Within ML-r²SCAN, K2AgYH6 (Fm-3m) is found to have a ΔE(VB1–VB2) of 0.559 eV. Within ML-r²SCAN, Na$_{2}$MgCaAsP (P2$_{1}$/m) is found to have a ΔE(VB1–VB2) of 0.027 eV. Within ML-r2SCAN+rVV10, MgAl$_{2}$Te$_{4}$ (Amm2) is found to have a ΔE(VB1–VB2) of 0.147 eV. Within ML-r2SCAN+rVV10, C5H5CuClN3O (C2/c) is found to have a ΔE(VB1–VB2) of 0.001 eV. Within ML-r²SCAN, La$_{3}$IrSi$_{6}$O$_{18}$ (P3) is found to have a ΔE(VB1–VB2) of 0.026 eV. Within ML-r2SCAN+rVV10, LaAsSe$_{4}$ (P-1) is found to have a ΔE(VB1–VB2) of 0.115 eV. C$_{13}$H$_{21}$Br$_{2}$FN$_{2}$Fe (P-1) was studied in ML-r2SCAN+rVV10, where its ΔE(VB1–VB2) equals 0.240 eV. Within ML-r2SCAN+rVV10, In$_{2}$GeTe$_{4}$ (I4) is found to have a ΔE(VB1–VB2) of 0.587 eV.